Machine-learning estimates for possibly hypothetical materials

## SrTiIrCl₆ (space group P312)
ML-r²SCAN shifted to the HSE06 gap results
predicted absorption onset relative to the band gap: 0.055 eV

## RhP2 (space group Pc)
ML-r²SCAN+rVV10 shifted to the HSE06 gap results
predicted absorption onset relative to the band gap: 0.547 eV

## C₁₀H₂₂O₄ (space group P2₁/c)
ML-r²SCAN+rVV10 shifted to the HSE06 gap results
predicted absorption onset relative to the band gap: 0.213 eV

## C₉H₂₇Si₃Sn (space group R32)
ML-r²SCAN+rVV10 shifted to the HSE06 gap results
predicted absorption onset relative to the band gap: 0.077 eV

## Ag3TaSe4 (space group Pmn21)
ML-r²SCAN shifted to the HSE06 gap results
predicted absorption onset relative to the band gap: 0.261 eV

## CsLiF3 (space group I41)
ML-r²SCAN shifted to the HSE06 gap results
predicted absorption onset relative to the band gap: 0.018 eV

## La₂MgTe₄ (space group Fd3̄m)
ML-r²SCAN+rVV10 shifted to the HSE06 gap results
predicted absorption onset relative to the band gap: 0.825 eV

## HoMoO₄I (space group P1̄)
ML-r²SCAN shifted to the HSE06 gap results
remark: 4f levels left out
predicted absorption onset relative to the band gap: 0.952 eV